Estimated by a model fitted to DFT

Formula	Symmetry	Case	Method	Remark	Result
wurtzite GaN	P63mc	Zn on Ga's site next to interstitial vanadium (V, which isn't a vacancy)	ML-predicted DFT-HSE06	shallow levels aren't counted	(0/+1) defect level above the top of the valence band 2.63 eV
GeO2	P42/mnm	C migration by the interstitial mechanism, rutile, charge +2	ML-predicted DFT-r2SCAN	-	migration barrier 1.69 eV
zincblende ZnS	F-43m, #216	O–Cl complex (O_{S}–Cl_{i})	estimated DFT-HSE06	shallow levels aren't counted	(0/+1) defect level above the top of the valence band 1.11 eV
θ-Al2O3	-	diffusion of interstitial Ta, q=+2	ML-estimated DFT-r2SCAN	-	migration barrier 1.4 eV
wurtzite AlN	P63mc	As on N's site next to Se on N's site	surrogate DFT-HSE06	-	Eb (energy released on pairing) for As_{N} (q = +1) + Se_{N} (q = +1) → (As_{N}–Se_{N}) (q = +2) -0.14 eV
2H-WS2	P63/mmc	Ti on W's site next to interstitial F	surrogate DFT-HSE06	-	Eb (energy released on pairing) for Ti_{W} (q = -2) + F_{i} (q = -1) → (Ti_{W}–F_{i}) (q = -3) -0.77 eV
beta-Ga2O3	-	Br–Cl complex (Br_{O}–Cl_{O})	ML-predicted DFT-HSE06	-	Eb (energy released on pairing) for EF = Ev + Eg/2 -0.29 eV
bromellite (BeO)	-	Si–N complex (Si_{O}–N_{i})	surrogate DFT-HSE06	shallow levels aren't counted	(-3/-1) defect level above the top of the valence band 6.38 eV
cubic Sc2O3	Ia-3	Mo on Sc's site next to Se on O's site	estimated DFT-HSE06	-	Eb (energy released on pairing) for Mo_{Sc} (q = +3) + Se_{O} (q = +2) → (Mo_{Sc}–Se_{O}) (q = +5) -1.17 eV
InGaZnO4	P2/m	La on Zn's site next to S on O's site, an ordered alloy	ML-DFT-HSE06	shallow levels aren't counted	(+1/+3) defect level above the top of the valence band 0.86 eV
B4 ZnO	-	P–Mn complex (P_{Zn}–Mn_{i})	ML-predicted DFT-HSE06	-	Eb (energy released on pairing) for n-type limit, EF = Ec 0.96 eV
polar orthorhombic HfO2	Pca21, #29	N–Sc complex (N_{O}–Sc_{Hf})	ML-DFT-HSE06	shallow levels aren't counted	(+1/+2) defect level below the bottom of the conduction band 4.18 eV
BN	F-43m, #216	C–Cd complex (C_{B}–Cd_{B})	estimated DFT-HSE06	-	Eb (energy released on pairing) for C_{B} (q = +1) + Cd_{B} (q = 0) → (C_{B}–Cd_{B}) (q = +1) 0.63 eV
diamond-cubic Si	-	diffusion of interstitial Sr, q=+2	estimated DFT-r2SCAN	-	migration barrier 1.52 eV
CaF2	Fm-3m	As migration by the interstitial mechanism, fluorite-type, charge -1	ML-estimated DFT-r2SCAN	-	migration barrier 0.73 eV
ordered zincblende Si0.5Ge0.5	-	diffusion of interstitial Fe, q=+2	surrogate DFT-HSE06	-	migration barrier 0.81 eV
4H-SiC	-	Sn–Ta complex (Sn_{Si}–Ta_{Si})	ML-estimated DFT-HSE06	-	Eb (energy released on pairing) for EF = Ev + Eg/2 0 eV
hexagonal La2O3	P-3m1	Ge on La's site next to I on O's site	ML-DFT-HSE06	shallow levels aren't counted	(-2/0) defect level above the top of the valence band 4.24 eV
zincblende AlAs	-	diffusion of interstitial N, q=+1	estimated DFT-r2SCAN	-	migration barrier 1.59 eV
zinc-blende GaAs	F-43m	Mn on Ga's site next to Sn on Ga's site	estimated DFT-HSE06	-	Eb (energy released on pairing) for Mn_{Ga} (q = 0) + Sn_{Ga} (q = +1) → (Mn_{Ga}–Sn_{Ga}) (q = +1) 0.1 eV
rhombohedral LiTaO3	-	diffusion of interstitial Co, q=+3	ML-estimated DFT-HSE06	-	migration barrier 2.5 eV
HfZrO4	Pc	Ag on Zr's site next to a vacancy of Zr, an ordered alloy	ML-DFT-HSE06	shallow levels aren't counted	(-2/-1) defect level above the top of the valence band 1.61 eV
cubic ZnSe	-	Be–Nb complex (Be_{Zn}–Nb_{Zn})	ML-predicted DFT-HSE06	-	Eb (energy released on pairing) for neutral defects 0.11 eV
β-Si3N4	P63/m, #176	C–Sr complex (C_{N}–Sr_{Si})	ML-DFT-HSE06	-	Eb (energy released on pairing) for EF = Ev + Eg/2 -0.3 eV